Approximate values from a learned model for possibly hypothetical materials (not first-principles results)

Compound; Functional; Energy per unit interface area [J/m²]
AuSn/AlN(10-10); ML-r²SCAN; 1.89